## trigonal Ni₂Co₂NaPO₁₀ (P3, No. 143)
ML-r²SCAN+U results
mean electron effective mass: 5.7 m_e

## monoclinic MgBiS₂Br (C2/m, No. 12)
ML-HSE06 with spin-orbit coupling where it matters, over all directions results
mean electron effective mass: 0.44 m_e

## triclinic C₁₄H₂₀N₂NiMg₈Y₂ (P1̄, No. 2)
ML-r²SCAN+rVV10 results
mean electron effective mass: 2.59 m_e

## triclinic Zn₃As₄O₁₄ (P1̄, No. 2)
ML-r²SCAN+rVV10 results
mean electron effective mass: 0.95 m_e

## FeGa8Sn7F40 (C2)
ML-r2SCAN results
mean electron effective mass: 2.50 m_e

## monoclinic ZnCu₈Pb₃O₈ (P2/c, No. 13)
ML-r²SCAN+U results
mean electron effective mass: 0.90 m_e

## monoclinic PuLaBa₂O₆ (P2₁/c, No. 14)
ML-r²SCAN+U results
mean electron effective mass: 28 m_e

## C13H16ClNOS (P-1)
ML-r²SCAN+rVV10 results
mean electron effective mass: 6.5 m_e

## monoclinic CrCs₂P₃O₁₀ (P2₁/c, No. 14)
ML-r²SCAN+U results
mean electron effective mass: 21.2 m_e

## Sr2InRePbO8 (P63/mmc)
ML-r2SCAN results
mean electron effective mass: 2.12 m_e

## triclinic C₁₀H₁₅SrNO₉P₂ (P1̄, No. 2)
ML-r²SCAN+rVV10 results
mean electron effective mass: 8.1 m_e

## Pb2Rb5O9Cl (Pnn2)
ML-r2SCAN results
mean electron effective mass: 0.95 m_e

## orthorhombic TaSr₂Na₃O₆ (Fddd, No. 70)
ML-r2SCAN results
mean electron effective mass: 0.66 m_e

## RbBC3BrF9 (P213)
ML-r2SCAN results
mean electron effective mass: 9.5 m_e

## Cs2NaAc3F12 (R-3m)
ML-r2SCAN results
mean electron effective mass: 0.54 m_e

## trigonal Zn₈Te₇S (P3, No. 143)
ML-r2SCAN results
mean electron effective mass: 0.139 m_e

## C4H8N2O6Te (C2/c)
ML-r²SCAN+rVV10 results
mean electron effective mass: 4.8 m_e

## rhombohedral Cu₂RbSbCl₆ (R3̄, No. 148)
ML-r²SCAN+rVV10 results
mean electron effective mass: 0.92 m_e

## triclinic SrMn₂P₄O₁₄ (P1, No. 1)
ML-r²SCAN+U results
mean electron effective mass: 3.7 m_e

## cubic MgSc₂S₄ (Fd3̄m, No. 227)
ML-r²SCAN+rVV10 results
mean electron effective mass: 0.57 m_e

## monoclinic strontium aluminum niobate (C2/m, No. 12)
ML-r2SCAN results
mean electron effective mass: 1.10 m_e

## triclinic Sn₅Th₃Ce₂O₂₀ (P1̄, No. 2)
ML-HSE06 with spin-orbit coupling where it matters, over all directions results
mean electron effective mass: 32 m_e

## cubic barium gadolinium niobate (Fm3̄m, No. 225)
ML-r2SCAN results
mean electron effective mass: 0.72 m_e

## tetragonal SnRb₂Te₃O₁₂ (P4/mmm, No. 123)
ML-r2SCAN results
mean electron effective mass: 0.29 m_e

## La2ZnS4 (Pnma)
ML-r²SCAN+rVV10 results
mean electron effective mass: 1.15 m_e

## tetragonal Ba₈As₅F (I4̄, No. 82)
ML-r²SCAN+rVV10 results
mean electron effective mass: 0.48 m_e

## monoclinic AlScNa₂S₄ (P2/m, No. 10)
ML-r2SCAN results
mean electron effective mass: 0.67 m_e

## monoclinic ReRb₅O₆ (C2/m, No. 12)
ML-r2SCAN results
mean electron effective mass: 1.36 m_e

## Na4RaPd3F12 (Im-3)
ML-r2SCAN results
mean electron effective mass: 23.3 m_e

## tetragonal Al₂SrP₃Br₉Cl₈ (I4₁/acd, No. 142)
ML-r²SCAN+rVV10 results
mean electron effective mass: 9.3 m_e

## K2CeBiSe4 (P2/m)
ML-r²SCAN+rVV10 results
mean electron effective mass: 0.46 m_e

## monoclinic FeAs₃O₈ (C2/m, No. 12)
ML-r2SCAN results
mean electron effective mass: 0.85 m_e